Properties predicted by machine learning for real and hypothetical materials (not simulated directly)

formula & space group & functional & effective mass of electrons [m0] \\
\hline
NaGaO$_{3}$ (sodium gallium oxide) & Pnma & ML-r2SCAN & 0.71 \\
intermetallic BaSrMgBi$_{2}$ & Cmc2$_{1}$ & ML-r2SCAN+rVV10 & 0.29 \\
intermetallic HfWCo$_{2}$Sn$_{2}$ & P$\bar{4}$m2 & ML-r2SCAN & 1.02 \\
KCu(CO$_{3}$)F & Pmc2$_{1}$ & ML-r2SCAN & 5.3 \\
Cr$_{2}$Mo$_{3}$WO$_{12}$ (chromium molybdenum tungsten oxide) & C2/c & ML-r2SCAN+U & 2.49 \\
As(SeH)Se & Pnma & ML-r2SCAN+rVV10 & 0.44 \\
Cs$_{2}$ZrBr$_{6}$ (cesium zirconium bromide) & Fm$\bar{3}$m & ML-r2SCAN+rVV10 & 2.31 \\
Mg2CoCr3S8 & R-3m & ML-r2SCAN & 0.99 \\
Fr$_{2}$TaSCl$_{5}$ & I4mm & ML-r2SCAN+rVV10 & 2.12 \\
BaSi$_{6}$N$_{8}$ & Imm2 & ML-r2SCAN & 1.16 \\
NaGeSbO$_{5}$ & C2/c & ML-r2SCAN & 0.37 \\
RbCr2OsO6 & R3m & ML-r2SCAN+U & 7.4 \\